# Neural-network predictions for real and hypothetical materials (not first-principles results)

Compound & Space group & System & Method & Result \\
\hline
Ca2SiO4 & P21/c & - & ML-r2SCAN with spin–orbit coupling & conduction spin splitting coefficient α 0.0000 eV Å \\
triclinic Ca$_8$Ge$_7$SiO$_{24}$ & P$\bar{1}$ & - & ML-DFT (r2SCAN) & electron polaron mass 0.59 m_e \\
orthorhombic TlPb$_2$O$_2$ & Imma & - & ML-DFT (r2SCAN) & elastic constant (C66) 11.2 GPa \\
triclinic Ca$_2$Ti$_3$MnSe$_4$S$_6$ & P$\bar{1}$ & at 300 kelvin & ML-DFT (r2SCAN) & lattice thermal diffusivity 1.18 mm²/s \\
orthorhombic Cd$_3$SrS$_4$ & Cmmm & - & ML-r2SCAN+rVV10 & elastic constant (C66) 29.5 GPa \\
triclinic Mg$_3$BeSi$_4$Ag$_8$Po$_8$Se$_8$ & P$\bar{1}$ & - & ML-DFT (r2SCAN) & strongest infrared line's intensity 912 km/mol \\
rhombohedral Pb$_5$TeS$_4$ & R$\bar{3}$m & - & ML-r2SCAN+rVV10 shifted to the HSE06 gap & refractive index at 589 nm (along c) 5.11 \\
orthorhombic BaCa$_2$S$_3$ & Immm & - & ML-r2SCAN+rVV10 & elastic constant (C44) 30.2 GPa \\
monoclinic AuInTiO$_5$ & P2$_1$ & - & ML-r2SCAN+rVV10 & estimated least direct gap 1.88 eV \\
Ag2MgGa6 & C2/m & - & ML-DFT (r2SCAN) & colour CIELAB (L*) 91.0 \\
orthorhombic CoLuO$_3$ & Ibca & - & ML-DFT (r2SCAN) & lead of parallel spins over the best other order -58 meV per magnetic atom \\
tetragonal BaCaCu$_2$O$_4$ & I4/mmm & - & ML-r2SCAN+U & largest spin moment within a sphere 0.54 μB \\
orthorhombic ScP$_3$O$_9$ & C222$_1$ & at 300 kelvin & ML-DFT (r2SCAN) & lattice thermal conductivity 1.60 W/(m K) \\
InAsSe & Pm & - & ML-r2SCAN+rVV10 and r2SCAN & largest clamped film e31f 0.199 C/m² \\
tetragonal Ti$_2$VMgC & P4/mmm & - & ML-DFT (r2SCAN) & reflectance (450 nm) 49.1 % \\
orthorhombic MgCoZn & Imma & - & ML-DFT (r2SCAN) & permittivity at 633 nm (ε1) -4.6 \\